ML-r²SCAN predicts that K2Hf4Mo3Ge3O24 (C2) (remark: without LO-TO splitting) has a highest optical phonon frequency at Γ of 962 1/cm.
ML-r²SCAN gives Rb3Y2InSe3S3 (C2/m) an estimated band gap E_g of 2.20 eV.
ML-r²SCAN+rVV10 predicts that melt-quenched amorphous AlHfON (35.2 at.% Al, 8.3 at.% Hf, 31.1 at.% O and 25.5 at.% N) (remark: a learned potential made the glass) has a Young's modulus E of 183 GPa.
ML-r²SCAN+rVV10 with HSE06 band edges gives a Mg atom occupying a Ga lattice site in AgGaTeSe (Cc) (at the chemical potential limit most favorable to the defect) (remark: further charges may be stable) a formation energy ΔE_f with the Fermi level at the center of the bandgap of 0.55 eV.
ML-r²SCAN with HSE06 band edges gives a ScPd2Ga/Si(111) Schottky contact, with Pd segregation (remark: this method failed a lab check) an electron injection barrier of 0.43 eV.
ML-r²SCAN+rVV10 predicts that melt-quenched amorphous SiLiZrON (16.5 at.% Si, 15.6 at.% Li, 11.3 at.% Zr, 43 at.% O and 13.6 at.% N) (remark: a learned potential made the glass) has a formation energy E_f of -2.58 eV/atom.
ML-r²SCAN gives La3GaAs2Pd3 (R3m) an intraband plasma frequency of 2.40 eV.
ML-r²SCAN gives Sc5AsZn4 (Cmc2_1) a bulk modulus K of 81 GPa.
ML-r²SCAN+rVV10 with HSE06 band edges predicts that Ba on Se's site in BaBiBSe4 (P21/m) (remark: further charges may be stable) has a trap level E_t − E_v (0/-) of 1.48 eV.
ML-RPBE predicts that the (011) face of Co-Au-Al compound CoAuAl2 (P2_1/m) has a DFT (RPBE) adsorption energy for N* of 0.12 eV.
ML-r²SCAN+rVV10 predicts that the (21-31) surface of Ba6AgO2 (R-3) has an E_vac − E_F of 2.43 eV.
ML-r²SCAN+rVV10 gives the (011) face of magnesium cobalt oxide (Mg3CoO4) (Cmmm) a γ_surf of 1.44 J m⁻².
ML-HSE predicts that the (013) face of sodium silver hydride (NaAgH2) (Fddd) (from the bulk band edges) has an IP of 4.58 eV.
ML-r²SCAN predicts that zinc strontium germanide (ZnSr2Ge3) (P6/mmm) has a bulk modulus K of 51.8 GPa.
ML-r²SCAN+rVV10 predicts that the TaAs2(20-1)/CdF2(111) interface (remark: this method failed a lab check) has an ideal work of separation of 0.72 J m⁻².
ML-HSE predicts that Mg9NbCuSbO14 (P-1) has an ε_∞ of 3.80.
ML-HSE06 with spin-orbit coupling where it matters, over all directions gives SrGe2O5 (Pnma) an effective mass of electrons of 0.40 m_e.
ML-r²SCAN gives a neutral Au monovacancy in platinum gold silicide (Pt3AuSi6) (R-3m) (Au-rich) an E_form of 1.18 eV.
ML-r²SCAN+rVV10 gives C12H8Cl2CuN2O5 (P-1) a ΔE_f of -0.32 eV/atom.
ML-r²SCAN+rVV10 with HSE06 band edges gives PbSe(100) on top of Ba3MgNb2O9(01-11) an E_v(film) - E_v(substrate) of 3.09 eV.
ML-r²SCAN+rVV10 predicts that MnGe2Te4 (C2/m) (remark: without LO-TO splitting) has a highest optical phonon frequency at Γ of 205 1/cm.
an ML model of a learned potential gives melt-quenched amorphous Te-Se-Ge-Sb (17 at.% Se, 7 at.% Ge and 4 at.% Sb, balance Te) a ρ_mass of 5.46 g/cc.
ML-r²SCAN gives AcThO2N (P-3m1) (temperature: 300) an isotopically pure average lattice thermal conductivity at room temperature (r2SCAN, BTE) of 9.6 W/(m K).
ML-r²SCAN+U gives TbZnB5O10 (P2_1/c) a hole effective mass m_h* of 9.8 m_e.
ML-r²SCAN+rVV10 predicts that melt-quenched amorphous SiTiON (24.1 at.% Si, 10.3 at.% Ti, 59 at.% O and 6.6 at.% N) (remark: a learned potential made the glass) has a formation energy E_f of -2.82 eV/atom.
ML-r²SCAN predicts that YTeOSe2 (C2/m) has an estimated band gap E_g of 0.00 eV.
ML-r²SCAN gives an isolated Mg solute atom in Zr (P6_3/mmc) a ΔH_sol (elemental solute reference) of 0.23 eV.
ML-r²SCAN predicts that Pd3Au2Sb2 (C2/m) has an estimated band gap E_g of 0.00 eV.
ML-HSE gives Ca on Na's site in Na3NbO4 (I-43m) (remark: further charges may be stable) a trap level E_t − E_v (+/0) of 4.69 eV.
ML-r²SCAN+rVV10 gives the Au(100)/BiCuS2(001) interface (remark: this method failed a lab check) an ideal work of separation of 0.97 J m⁻².
ML-HSE06+SOC gives the InxGa1−xSb (x = 0.5)/InxGa1−xSb (x = 0.5625) heterojunction, pseudomorphic on Al0.75Ga0.25Sb(110) (remark: this method failed a lab check) an E_v(first layer) - E_v(second layer) of -0.03 eV.
ML-r²SCAN gives Mg11AlSe4S8 (P1) a r2SCAN-calculated ε_inf of 4.21.